Machine-learning estimates, not calculations

Compound  Theory  Remark  Work per unit area to separate the interface into two free surfaces [J m-2]
PbFCl-type CaHBr (001) covered by tetragonal Ti5Se4 (110)  estimated r²SCAN+rVV10  this method failed a lab check: work of separation  0.26
hexagonal ScTe (10-13) covered by hexagonal TaSi2 (10-11)  estimated r²SCAN+rVV10  -  2.21
Cmcm Sr2Ta2O7(010) on P-4m2 AlInAs2(100) [zincblende (110)]  estimated r²SCAN+rVV10  -  1.17
bcc Na (100) covered by cubic LaPd3 (100)  estimated r²SCAN+rVV10  -  1.75
Fm-3m Al(111) on P-3m1 HfS2(0001)  estimated r²SCAN+rVV10  this method failed a lab check: work of separation  0.53
tetragonal TiAlN2 (001) [rock salt (100)] covered by bcc Cs (110)  estimated r²SCAN+rVV10  -  0.36
monoclinic Sb2AsS2 (20-1) covered by hexagonal Hf (10-11)  estimated r²SCAN+rVV10  this method failed a lab check: work of separation  2.89
cubic SnF3 (100) covered by tetragonal YSi2 (001)  estimated r²SCAN+rVV10  this method failed a lab check: work of separation  0.62